Task: estimate the ML-r2SCAN+rVV10 result for the ML WS$_{2}$/Cu(110) interface.
Answer: unrelaxed W$_{sep}$ 0.97 J m⁻²

Q: What does ML-r2SCAN meta-GGA give for V$_{6}$RhAl in Pm$\bar{3}$?
A: The K$_{0}$ is 201 GPa.

Task: estimate the ML-HSE06 hybrid DFT result for ZnGe$_{8}$N$_{10}$ in R$\bar{3}$.
Answer: estimated energy gap 2.95 eV

Task: estimate the ML-r2SCAN+rVV10 result for Hf–Zr–Si–O glass (18.3 at.% Hf, 11 at.% Zr, 4 at.% Si and 66.7 at.% O) (remark: a learned potential made the glass).
Answer: elastic modulus (E) 135 GPa

Q: What does ML-r2SCAN with hybrid band edges give for GaN covered by amorphous Mg$_{0.9}$Ti$_{0.1}$O$_{1.1}$ (remark: a learned potential made the glass; this method failed a lab check)?
A: The conduction band offset (CBO, Mg$_{0.9}$Ti$_{0.1}$O$_{1.1}$ relative to GaN) is 1.26 eV.

Q: What does ML-r2SCAN meta-GGA give for Ni$_{3}$Si$_{6}$O$_{9}$N$_{4}$ in P3?
A: The K$_{0}$ is 82 GPa.

Task: estimate the ML-r2SCAN meta-GGA result for Sr$_{4}$Pd$_{2}$Au in Cm.
Answer: E$_{form}$ -0.59 eV per atom

Q: What does ML-r2SCAN+U give for Ba$_{2}$CeMnO$_{5}$ in P2$_{1}$/c?
A: The estimated energy gap is 1.38 eV.

Task: estimate the ML-r2SCAN+rVV10 result for GeSiTeSe glass (atomic ratio Ge:Si:Te:Se = 6:27:23:44) (remark: a learned potential made the glass).
Answer: E$_{form}$ -0.23 eV per atom

Task: estimate the ML-r2SCAN meta-GGA result for NaTc$_{3}$Sb$_{2}$ in C2/m.
Answer: E$_{form}$ -0.13 eV per atom

Q: What does ML-r2SCAN meta-GGA give for the Er–In$_{2}$AsP(110) interface?
A: The interfacial energy is -3.71 J m⁻².

Task: estimate the ML-r2SCAN+rVV10 result for the (0001) surface of RhZrTe$_{4}$ in P$\bar{3}$m1.
Answer: specific surface energy 0.20 J m⁻²

Q: What does ML-r2SCAN meta-GGA give for CsK$_{2}$O in Pmna?
A: The α$_{V}$/3 at 300 K is 30.4 ppm/K.

Task: estimate the ML-r2SCAN meta-GGA result for the (101) surface of Ca(BF4)2 in I41/acd.
Answer: specific surface energy 0.28 J m⁻²

Q: What does ML-r2SCAN+rVV10 give for GeSbTeS glass (atomic ratio Ge:Sb:Te:S = 16:22:45:17) (remark: a learned potential made the glass)?
A: The density (d) is 5.18 g/cm3.

Q: What does ML-r2SCAN+U and HSE06 give for Mg3(BO3)2 in Cm?
A: The low-frequency dielectric constant is 7.2.

Q: What does ML-r2SCAN meta-GGA give for YAsSe glass (atomic ratio Y:As:Se = 32:7:61) (remark: a learned potential made the glass)?
A: The low-frequency dielectric constant is 19.1.

Q: What does ML-r2SCAN meta-GGA give for Ba$_{9}$MgSi$_{3}$O$_{16}$ in C2/m?
A: The effective mass of electrons is 1.24 m_e.

Task: estimate the ML-r2SCAN+rVV10 with HSE06 band edges result for the orthorhombic BaB$_{2}$Se$_{6}$(001)/orthorhombic RbO(011) heterointerface.
Answer: valence band offset E$_{v}$(BaB$_{2}$Se$_{6}$) − E$_{v}$(RbO) -1.33 eV

Task: estimate the ML-r2SCAN+rVV10 with HSE06 band edges result for N on Se's site in BaYAgSe3 in Cmcm (in the growth that favours it most) (remark: further charges may be stable).
Answer: E$_{form}$ (E$_{F}$ at midgap) 2.78 eV

Q: What does ML-r2SCAN+rVV10 with HSE06 band edges give for the fergusonite GdNbO$_{4}$(110)/rhombohedral Te$_{4}$O$_{9}$(0001) heterointerface (remark: 4f levels left out)?
A: The valence band offset E$_{v}$(GdNbO$_{4}$) − E$_{v}$(Te$_{4}$O$_{9}$) is 0.54 eV.

Q: What does ML-r2SCAN meta-GGA give for the (21$\bar{3}$1) surface of CrCo$_{2}$ in P$\bar{3}$m1?
A: The work function φ is 4.40 eV.

Task: estimate the ML-r2SCAN meta-GGA result for Zn$_{3}$BeSe$_{4}$ in I$\bar{4}$2m.
Answer: effective mass of electrons 0.162 m_e

Q: What does ML-r2SCAN+rVV10 give for Ag$_{2}$HfTe$_{3}$ in C2/m?
A: The K$_{0}$ is 40.8 GPa.